{"compound": "La3BeScS7", "space_group": "P6_3, no. 173", "method": "ML-r2SCAN", "mh* [m_0]": 0.97}